LaAl0.5In0.5O3/K0.5Na0.5TaO3 on K0.5Ag0.5TaO3(001) by an ML model of a dielectric-dependent hybrid + SOC (remark: this method failed a lab check) → ΔE_c (K0.5Na0.5TaO3 relative to LaAl0.5In0.5O3) -2.48 eV